# Values estimated by a neural network

compound, symmetry, theory, bulk resistivity at room temperature [μΩ·cm]
Sc3CN, P3m1, ML-DFT (r2SCAN), 24.9
AcPaZn2GaB2C, F-43m, ML-DFT (r2SCAN), 59
TiCo4Be3, P4/mmm, ML-DFT (r2SCAN), 9.1
Ba10Nb9Ge2S3N10, P63/mmc, ML-DFT (r2SCAN), 97
Ca6La2AlIn3Au12, P-3m1, ML-DFT (r2SCAN), 55
LaSc2Ge4, Immm, ML-DFT (r2SCAN), 56
FeCu3, Ama2, ML-DFT-PBEsol, 8.3
CrMnNi2, I-4m2, ML-DFT-PBEsol, 23.6